cubic CaNi$_7$O$_{12}$(110) slab (space group #204) | ML-RPBE | RPBE ΔE$_{ads}$(*H) -1.75 eV
orthorhombic AsIn$_4$P$_3$(010) slab (space group #38) | an ML model of the study of adsorption in HSE06 (starting from r²SCAN+rVV10's structures) | energy of oxygen adsorption with the Heyd–Scuseria–Ernzerhof (HSE06) functional 1.01 eV
monoclinic CuI$_3$O$_6$(101) slab (space group #10) | an ML model of the study of adsorption in HSE06 (starting from r²SCAN's structures) | OH adsorption energy (HSE06) 1.33 eV
orthorhombic Hf$_4$NbZn$_3$(010) slab (space group #47) | ML-RPBE | adsorption energy of OH calculated with the RPBE functional -1.98 eV
Rb6PdGe2S8 (space group P1), (001) surface | an ML model of the study of adsorption in HSE06+D4 (starting from r²SCAN+rVV10's structures) | HSE06-D4 adsorption energy of CO -0.39 eV
(110) Al1 Li1 Se2 surface (space group I-42d) | ML-RPBE | RPBE ΔE$_{ads}$(*H) 1.11 eV
monoclinic C$_{10}$Mg$_3$Mn$_2$Ti$_5$(100) slab (space group #11) | an ML model of the study of adsorption in HSE06+D4 (starting from r²SCAN's structures) | E$_{ads}$(H) from HSE06+D4 -0.88 eV
Hf3Ru2 (space group P4/mmm), (113) surface | ML-RPBE | RPBE ΔE$_{ads}$(*N) -2.43 eV